Estimates from a network trained on simulations (not first-principles results)

ML-r2SCAN with HSE06 band edges predicts that substitutional Y on the Ba site (Y_Ba) in Ba₃(BO₃)As (P6₃/mmc) (in the growth environment that most promotes this defect) (remark: further charges may be stable) has an E_form (EF at midgap) of 0.63 eV. ML-HSE06 with spin–orbit coupling gives the HgₓCd₁₋ₓTe (x = 0.375)/In₀.₈₁₂₅Al₀.₁₈₇₅As₀.₉₃₇₅Sb₀.₀₆₂₅ heterojunction, strained to ZnTe (110) (remark: this method failed a lab check) a valence-band edge of the first layer above that of the second layer of 0.41 eV. ML-HSE06 with spin–orbit coupling gives AlSb/In0.8125Al0.1875As0.6875Sb0.3125 on AlAs0.25Sb0.75(001) (remark: this method failed a lab check) a conduction-band edge of the second layer above that of the first layer of -0.95 eV. ML-r2SCAN gives IrAu₂ (C2/m) a ΔHf of 0.15 eV atom⁻¹. ML-r2SCAN+rVV10 with HSE06 band edges predicts that a film of orthorhombic CaTiO₃ (010) on orthorhombic BiInO₃ (010) has a valence-band edge of the film above that of the substrate of -0.62 eV. ML-r2SCAN predicts that the (100) surface of CaCuBi (F-43m) has a specific surface energy of 0.74 J/m^2. ML-HSE06 predicts that substitutional Zr on the Y site (Zr_Y) in YAlO₂Se (P2₁/m) (remark: further charges may be stable) has a donor level (+/0) above Ev of 2.64 eV. ML-r2SCAN gives BiUO₄F (C2/m) a me* of 26.2 m_0.